Surrogate-model predictions

{"formula": "monoclinic HfO2", "sg": "P21/c", "case": "Ti on Hf's site next to W on Hf's site", "xc": "ML-estimated HSE06", "remark": "shallow levels aren't counted", "transition level below conduction band (-1/-2) [eV]": 0.61}